Estimated by a model fitted to DFT

compound  symmetry  system  method  result
WSe2  P63/mmc  P atom at an interstitial site [+1], bulk 2H  ML-predicted r2SCAN  hopping barrier for long-range diffusion 1.09 eV
ZnS  -  Ti interstitial, q = +2, zinc-blende  surrogate r2SCAN  activation energy for migration 1.23 eV
MoS2  P63/mmc  Sb interstitial, q = +1, bulk 2H  ML-estimated HSE06  rate-limiting migration barrier 0.9 eV
SiC  F-43m  Ti_i in charge state +1, 3C  surrogate r2SCAN  hopping barrier for long-range diffusion 2.53 eV
ZnTe  -  interstitial Mo atoms in charge state +3, zinc-blende  estimated HSE06  hopping barrier for long-range diffusion 1.47 eV
WS2  P63/mmc  Mo interstitial carrying total charge +2, bulk 2H  estimated r2SCAN  energy barrier for diffusion (excluding formation) 1.31 eV
GaAs  F-43m  C hopping via vacancies, zinc-blende, on As's site, paired with a vacancy of As, charge -2  ML-estimated r2SCAN  long-range migration barrier 2.55 eV
wurtzite GaN  -  Cd_Ga-V_Ga pair, q = -4  ML-predicted r2SCAN  migration barrier 2.17 eV
rhombohedral LaAlO3  -  interstitial Pt atoms [+4]  ML-predicted r2SCAN  kinetic barrier to long-range diffusion 2.79 eV
TiO2  -  I interstitial [+1], rutile  ML-estimated r2SCAN  long-range migration barrier 1.14 eV
SrTiO3  I4/mcm  +3 state of the interstitial Ni atom, tetragonal  estimated r2SCAN  migration energy 1.96 eV
HfZrO4  Pc  migration of interstitial copper, ordered ferroelectric, charge +2  ML-predicted r2SCAN  kinetic barrier to long-range diffusion 1.68 eV
bulk hexagonal BN  -  La in interstitial configuration in the +3 charge state  ML-r2SCAN  rate-limiting migration barrier 0.82 eV
WC-type TaN  -  Sn_N–V_N complex  ML-r2SCAN  diffusion barrier 5.62 eV
ZrO2  -  interstitial Ag with charge +2, tetragonal  ML-estimated HSE06  diffusion barrier 1.85 eV
ZnO  -  Si_int with charge +2, wurtzite  ML-r2SCAN  migration barrier 1.03 eV
InGaAs2  -  Re atom at an interstitial site carrying total charge +3, ordered zinc-blende  ML-estimated r2SCAN  migration barrier 1.21 eV
Ga2O3  -  vacancy-assisted P on O sites (with V_O) in the -1 charge state, β-phase  ML-estimated r2SCAN  diffusion barrier 3.75 eV
LiTaO3  R3c  Pt_i, q = +2, rhombohedral  surrogate r2SCAN  activation energy for migration 2.16 eV
Al2O3  C2/m  +3 state of interstitial Lu atoms, θ-phase  surrogate r2SCAN  migration barrier 1.61 eV
C  Fd-3m  Fe migration by the interstitial mechanism, diamond-cubic, charge +1  ML-estimated HSE06  rate-limiting migration barrier 1.23 eV
silicon  -  0 state of Bi on Si moving with a neighbouring V_Si  ML-r2SCAN  long-range migration barrier 1.93 eV
Mo  -  P on Mo moving with a neighbouring V_Mo, bcc  ML-r2SCAN  activation energy for migration 1.41 eV
SnO  P4/nmm  interstitially diffusing Pd, q = 0, tetragonal  ML-HSE06  hopping barrier for long-range diffusion 0.62 eV